ML-DFT (r2SCAN) gives Ca12CsEuF5O10 (P-31c, #163) (temperature: 300 K) a lattice thermal conductivity of 3.6 W/(m K).

ML-DFT (r2SCAN) predicts that Y4Hf3O12 (P-1) (at 300 K) has a lattice thermal conductivity of 6.6 W/(m K).

ML-r²SCAN+U gives copper uranate (CuUO4) (P21/c, #14) (temperature: 300 K) a lattice thermal conductivity of 7.7 W/(m K).

ML-DFT (r2SCAN) gives Li6O7Ti2 (P-1, #2) (temperature: 300 K) a lattice thermal conductivity of 4.0 W/(m K).

ML-r²SCAN+rVV10 gives KYS2 (R-3m) (at 300 K) a lattice thermal conductivity of 6.0 W/(m K).

ML-DFT (r2SCAN) gives SrCu(CO3)F2 (Pbcm) (at 300 K) a lattice thermal conductivity of 1.76 W/(m K).

ML-r²SCAN+rVV10 gives Ag2AlGaTe4 (I-4, #82) (temperature: 300 K) a lattice thermal conductivity of 1.59 W/(m K).

ML-DFT (r2SCAN) predicts that B24CMg2 (P-4n2, #118) (temperature: 300 K) has a lattice thermal conductivity of 13.1 W/(m K).

ML-r²SCAN+U predicts that Mn2O8Ti3 (C2/m, #12) (temperature: 300 K) has a lattice thermal conductivity of 4.2 W/(m K).

ML-DFT (r2SCAN) gives Bi2CdO6 (P42/mnm) (at 300 K) a lattice thermal conductivity of 8.1 W/(m K).

ML-r²SCAN+rVV10 predicts that defect chalcopyrite magnesium gallium selenide (temperature: 300 K) has a lattice thermal conductivity of 6.9 W/(m K).

ML-DFT (r2SCAN) predicts that Ba2O6SbY (C2/c, #15) (temperature: 300 K) has a lattice thermal conductivity of 2.25 W/(m K).

ML-DFT (r2SCAN) predicts that AcO4V (I41/a, #88) (temperature: 300 K) has a lattice thermal conductivity of 4.7 W/(m K).

ML-r²SCAN+rVV10 gives AsCaPSrZn (Cmc21, #36) (temperature: 300 K) a lattice thermal conductivity of 2.69 W/(m K).

ML-r²SCAN+rVV10 gives CsRbS3Zr (C2/m, #12) (temperature: 300 K) a lattice thermal conductivity of 0.72 W/(m K).

ML-DFT (r2SCAN) predicts that Na5Li3Ti2S8 (P-1) (at 300 K) has a lattice thermal conductivity of 1.07 W/(m K).

ML-r²SCAN+rVV10 predicts that Ba3Ge2Se2 (P2/c, #13) (temperature: 300 K) has a lattice thermal conductivity of 1.29 W/(m K).

ML-r²SCAN+U gives PbUO4 (Imma) (at 300 K) a lattice thermal conductivity of 2.18 W/(m K).

ML-r²SCAN+U predicts that Ba2MnNbO6 (I4/mmm, #139) (temperature: 300 K) has a lattice thermal conductivity of 6.8 W/(m K).

ML-r²SCAN+U gives AlB2O6Y (P212121, #19) (temperature: 300 K) a lattice thermal conductivity of 7.3 W/(m K).

ML-DFT (r2SCAN) gives CaIr3(SO4)6 (R3) (at 300 K) a lattice thermal conductivity of 1.15 W/(m K).

ML-r²SCAN+rVV10 gives La7YRe4Cl8O16 (P21/c) (at 300 K) a lattice thermal conductivity of 2.11 W/(m K).

ML-DFT (r2SCAN) predicts that Ca2Cu3O5 (Cmmm, #65) (temperature: 300 K) has a lattice thermal conductivity of 6.2 W/(m K).

ML-DFT (r2SCAN) gives scandium metaphosphate (ScP3O9) (Cc, #9) (temperature: 300 K) a lattice thermal conductivity of 1.45 W/(m K).

ML-DFT (r2SCAN) gives O5Sn2 (C2/m, #12) (temperature: 300 K) a lattice thermal conductivity of 15.9 W/(m K).

ML-DFT (r2SCAN) gives Li3AlF6 (P21/c) (at 300 K) a lattice thermal conductivity of 2.52 W/(m K).

ML-DFT (r2SCAN) predicts that GeZr7O16 (Immm) (at 300 K) has a lattice thermal conductivity of 4.9 W/(m K).

ML-r²SCAN+U gives PdHfO3F2 (Cmcm) (at 300 K) a lattice thermal conductivity of 7.4 W/(m K).

ML-r²SCAN+U+rVV10 gives Tl2MnCl6 (Fm-3m) (at 300 K) a lattice thermal conductivity of 0.55 W/(m K).

ML-DFT (r2SCAN) gives La2W2O9 (Pbcn) (at 300 K) a lattice thermal conductivity of 1.86 W/(m K).

ML-r²SCAN+rVV10 predicts that Cs2PbTe4 (Pnma) (at 300 K) has a lattice thermal conductivity of 0.39 W/(m K).

ML-r²SCAN+rVV10 gives Al6Ga4Sb3As2P5 (I-42d) (at 300 K) a lattice thermal conductivity of 27.9 W/(m K).